Surrogate-model predictions for known or invented materials (not calculations).

We ran ML-r2SCAN+U and HSE06 on AuGa2(PO4)3 [C2] and found that its magnitude of the hydrostatic piezoelectric strain constant is 0.95 pC/N.

We ran ML-r2SCAN meta-GGA on Al5Sb3Se3 [Pmm2, No. 25] and found that its magnitude of the hydrostatic piezoelectric strain constant is 1.06 pC/N.

We ran ML-r2SCAN+rVV10 and r2SCAN on WOCl4 [I4] and found that its magnitude of the hydrostatic piezoelectric strain constant is 12.13 pC/N.

We ran ML-r2SCAN+rVV10 and r2SCAN on Cu2BeZnTe4 [I-42m, No. 121] and found that its magnitude of the hydrostatic piezoelectric strain constant is 0.00 pC/N.

We ran ML-r2SCAN+rVV10 and PBEsol+U on ZnGa2TeSe3 [Cc] and found that its magnitude of the hydrostatic piezoelectric strain constant is 0.68 pC/N.

We ran ML-r2SCAN+U and HSE06 on YFe(SbO4)2 [Cm, No. 8] and found that its magnitude of the hydrostatic piezoelectric strain constant is 2.86 pC/N.

We ran ML-r2SCAN meta-GGA on In5P6WO24 [P1] and found that its magnitude of the hydrostatic piezoelectric strain constant is 0.80 pC/N.

We ran ML-r2SCAN+U and HSE06 on Ge5O9 [P1] and found that its magnitude of the hydrostatic piezoelectric strain constant is 7.22 pC/N.

When CaCu3Si4O12 [C2] is calculated with ML-r2SCAN meta-GGA, the magnitude of the hydrostatic piezoelectric strain constant is 0.95 pC/N.

When TeS [P1] is calculated with ML-r2SCAN+rVV10 and r2SCAN, the magnitude of the hydrostatic piezoelectric strain constant is 37.04 pC/N.

When Ag2BeSnSeS3 [Cm, No. 8] is calculated with ML-r2SCAN+rVV10 and r2SCAN, the magnitude of the hydrostatic piezoelectric strain constant is 0.48 pC/N.

When ZnCaO(MoO4) [Cc] is calculated with ML-r2SCAN+U and HSE06, the magnitude of the hydrostatic piezoelectric strain constant is 7.63 pC/N.

We ran ML-r2SCAN+rVV10 and r2SCAN on Sr2B2Se5 [P1, No. 1] and found that its magnitude of the hydrostatic piezoelectric strain constant is 3.87 pC/N.

We ran ML-r2SCAN meta-GGA on CaMg3Si4O12 [C2] and found that its magnitude of the hydrostatic piezoelectric strain constant is 0.93 pC/N.

We ran ML-r2SCAN+U and HSE06 on Li3CrH6 [Pna21] and found that its magnitude of the hydrostatic piezoelectric strain constant is 0.76 pC/N.

We ran ML-r2SCAN+U and HSE06 on CrAs2O7 [P2_1, No. 4] and found that its magnitude of the hydrostatic piezoelectric strain constant is 4.04 pC/N.